Estimates from a network trained on simulations.

We ran ML-DFT-r2SCAN on KLiHfO3 in No. 63 and found that its ε_elec from r2SCAN is 3.26. We ran ML-r²SCAN with HSE06's shift on amorphous Si18.8Al12K9.2O60.1 (remark: a learned potential made the glass; this method failed a lab check) and found that its predicted Tauc gap energy ET is 6.18 eV. When HoScV3Ge6B4 in No. 160 is calculated with ML-DFT-r2SCAN, the bulk resistivity at room temperature is 47 μΩ-cm. We ran an ML model of the study of a defect (r²SCAN+rVV10, against HSE06's band edges) on Se on Sb's site in YSb3Te6 in R-3m (remark: further charges may be stable) and found that its ΔHf of the defect at EF = E_VBM + Eg/2 in its most favorable growth limit is 1.20 eV.